Estimated by a model fitted to DFT

Crystal  Method  Remark  Interfacial work of separation [J/m2]
B2 TiRe(100)/β-BeO$_2$H$_2$(001) junction  ML-estimated r²SCAN+rVV10  this method failed a lab check: work of separation  2.7
P63/mmc Ta3AlC2(0001) on Cmcm YGe3(010)  ML-estimated r²SCAN+rVV10  -  4.5
tetragonal Ir$_3$Si(110)/fcc Cu(111) junction  ML-estimated r²SCAN+rVV10  -  4.1
tetragonal YB$_4$(001)/spinel ZnAl$_2$S$_4$(100) junction  ML-estimated r²SCAN+rVV10  this method failed a lab check: work of separation  2.2
I41/amd Mg2NF(001) on Pca21 PtGeSe(010)  ML-estimated r²SCAN+rVV10  -  0.7
tetragonal Ti$_5$Se$_4$(100)/cubic FeCo(110) junction  ML-estimated r²SCAN+rVV10  -  2.3
Ni(001) on Ni2Si(100) (Co2Si structure)  ML-estimated r²SCAN+rVV10  this method has passed no lab check, and failed one on pairs that react  4.4
hexagonal PtSn(10$\bar{1}$1)/tetragonal TaP(001) junction  ML-estimated r²SCAN+rVV10  -  3.9
cubic YP(100)/AlB2-type YSi$_2$(10$\bar{1}$0) junction  ML-estimated r²SCAN+rVV10  -  1
Pnma Ir3Si4(100) on Fm-3m NaCl(110)  ML-estimated r²SCAN+rVV10  this method failed a lab check: work of separation  0.5
tetragonal Ta$_2$B(211)/cubic LiCl(100) junction  ML-estimated r²SCAN+rVV10  this method failed a lab check: work of separation  0.6
Pm-3m TbZn(111) on I4/mcm CuAl2(110)  ML-estimated r²SCAN+rVV10  -  2.9
olivine-type BeAl$_2$O$_4$(100)/rhombohedral Th$_3$N$_4$(0001) junction  ML-estimated r²SCAN+rVV10  -  2.2
P-4m2 InGaSb2(100) [zincblende (110)] on P2/c InNbO4(110)  ML-estimated r²SCAN+rVV10  -  0.8
rock-salt HoS(100)/orthorhombic antiperovskite Ba$_3$GeO(010) junction  ML-estimated r²SCAN+rVV10  this method failed a lab check: work of separation  0.9
Cmc21 Si2N2O(010) on P3121 AlAsO4(0001)  ML-estimated r²SCAN+rVV10  -  2.2
cubic KZnF$_3$(110)/tetragonal CuInSe$_2$(110) junction  ML-estimated r²SCAN+rVV10  -  0.7
hexagonal Ru(0001)/cubic Ca(110) junction  ML-estimated r²SCAN+rVV10  -  2.5
tetragonal TaO$_2$(110)/bcc K(110) junction  ML-estimated r²SCAN+rVV10  -  0.9
D03 Fe$_3$Al(111)/cubic GaAs(111)A junction  ML-estimated r²SCAN+rVV10  this method failed a lab check: work of separation  2.7
Ta(110)–B$_2$O$_3$(01$\bar{1}$1) interface  ML-estimated r²SCAN+rVV10  this method failed a lab check: a work of adhesion's change between two substrates  1
CsCl-type LiTl(111)/pyrite-type PdAs$_2$(111) junction  ML-estimated r²SCAN+rVV10  -  1.9
orthorhombic Mo$_2$C(111)/fcc Rh(111) junction  ML-estimated r²SCAN+rVV10  -  4.5
Fm-3m LaMg3(110) on Pnma Cr3C(010)  ML-estimated r²SCAN+rVV10  -  3.1
orthorhombic RuP$_2$(101)/cubic InAs(110) junction  ML-estimated r²SCAN+rVV10  -  1.4
tetragonal BaZrN$_2$(001)/rhombohedral Ba$_2$NF(01$\bar{1}$2) junction  ML-estimated r²SCAN+rVV10  -  0.5
cubic PbTiO$_3$(100)/cubic Rb$_2$O(110) junction  ML-estimated r²SCAN+rVV10  -  1.7
η′-Cu6Sn5(100) grown on rhombohedral BaSnF6(01-12)  ML-estimated r²SCAN+rVV10  this method failed a lab check: work of separation  0.6
monoclinic Cu$_2$GeS$_3$(010)/half-Heusler TaRuSb(110) junction  ML-estimated r²SCAN+rVV10  -  2
rocksaline MgMoN$_2$(0001)/rhombohedral CuRhO$_2$(11$\bar{2}$0) junction  ML-estimated r²SCAN+rVV10  -  2.7
tetragonal YB$_4$(110)/α-Pt$_2$Si(101) junction  ML-estimated r²SCAN+rVV10  -  3.2
trigonal Li$_2$CeP$_2$(0001)/rhombohedral MgPSe$_3$(0001) junction  ML-estimated r²SCAN+rVV10  -  0.3